A fitted model's guesses for real and hypothetical materials

[ML-DFT (r2SCAN)] melt-quenched amorphous Si62Te38 (remark: a learned potential made the glass): total dielectric constant (electronic + ionic) = 12.9
[ML-DFT (r2SCAN)] melt-quenched amorphous MgO-Ta2O5 (molar ratio 76.5:23.5) (remark: a learned potential made the glass): total dielectric constant (electronic + ionic) = 14.6
[ML-DFT (r2SCAN)] amorphous Zr37Ge37Hf26 oxide (remark: a learned potential made the glass): total dielectric constant (electronic + ionic) = 15.2
[ML-DFT (r2SCAN)] amorphous Sn79Zr10In7Zn4 oxide (remark: a learned potential made the glass): total dielectric constant (electronic + ionic) = 15.4
[ML-DFT (r2SCAN)] melt-quenched amorphous Al2O3-GeO2-HfO2 (molar ratio 51.5:30.3:18.2) (remark: a learned potential made the glass): total dielectric constant (electronic + ionic) = 9.9
[ML-DFT (r2SCAN)] amorphous Ta8Te5Se87 (remark: a learned potential made the glass): total dielectric constant (electronic + ionic) = 10.9
[ML-DFT (r2SCAN)] melt-quenched amorphous Se55Ge45 (remark: a learned potential made the glass): total dielectric constant (electronic + ionic) = 17.5
[ML-DFT (r2SCAN)] melt-quenched amorphous Al2O3-doped La2O3 (18 mol% Al2O3) (remark: a learned potential made the glass): total dielectric constant (electronic + ionic) = 23.9
[ML-DFT (r2SCAN)] amorphous Li42B39Al19 oxide (remark: a learned potential made the glass): total dielectric constant (electronic + ionic) = 6.23
[ML-DFT (r2SCAN)] melt-quenched amorphous Sb44S42Ge14 (remark: a learned potential made the glass): total dielectric constant (electronic + ionic) = 22.7
[ML-DFT (r2SCAN)] amorphous Nb61Hf21Al18 oxide (remark: a learned potential made the glass): total dielectric constant (electronic + ionic) = 18.2
[ML-DFT (r2SCAN)] amorphous Sn30As23Te25Si22 (remark: a learned potential made the glass): total dielectric constant (electronic + ionic) = 26.7
[ML-DFT (r2SCAN)] amorphous Ga82Ca18 oxynitride with 83% N (remark: a learned potential made the glass): total dielectric constant (electronic + ionic) = 12.5
[ML-DFT (r2SCAN)] amorphous Zr45Si22La23Ba10 oxide (remark: a learned potential made the glass): total dielectric constant (electronic + ionic) = 17.6
[ML-DFT (r2SCAN)] melt-quenched amorphous Si0.58Al0.15B0.14Sr0.13O0.69N0.69 (remark: a learned potential made the glass): total dielectric constant (electronic + ionic) = 7.9
[ML-DFT (r2SCAN)] melt-quenched amorphous Se39Zr26Sb22As13 (remark: a learned potential made the glass): total dielectric constant (electronic + ionic) = 25.5
[ML-DFT (r2SCAN)] melt-quenched amorphous B0.19C0.06N0.21H0.54 (density 1.810 g/cm³) (remark: a learned potential made the glass): total dielectric constant (electronic + ionic) = 4.83
[ML-DFT (r2SCAN)] melt-quenched amorphous Ta2O5-Nb2O5-HfO2 (molar ratio 46.6:22.9:30.5) (remark: a learned potential made the glass): total dielectric constant (electronic + ionic) = 19.1
[ML-DFT (r2SCAN)] melt-quenched amorphous Y2O3-HfO2-Nb2O5 (molar ratio 33.3:58.2:8.5) (remark: a learned potential made the glass): total dielectric constant (electronic + ionic) = 20.2
[ML-DFT (r2SCAN)] melt-quenched amorphous MgO/B2O3-doped SiO2 (11.7 mol% MgO and 6.4 mol% B2O3) (remark: a learned potential made the glass): total dielectric constant (electronic + ionic) = 4.28
[ML-DFT (r2SCAN)] melt-quenched amorphous Al2O3-SiO2-MgO (molar ratio 32.5:59.6:7.9) (remark: a learned potential made the glass): total dielectric constant (electronic + ionic) = 6.10
[ML-DFT (r2SCAN)] amorphous Sn49Ga37In14 oxide (remark: a learned potential made the glass): total dielectric constant (electronic + ionic) = 13.9
[ML-DFT (r2SCAN)] melt-quenched amorphous Al2O3-ZnO-HfO2-TiO2 (molar ratio 35.1:29.7:24.3:10.8) (remark: a learned potential made the glass): total dielectric constant (electronic + ionic) = 12.7
[ML-DFT (r2SCAN)] melt-quenched amorphous HfO2-Ta2O5-Y2O3 (molar ratio 65.8:26.2:8.1) (remark: a learned potential made the glass): total dielectric constant (electronic + ionic) = 19.0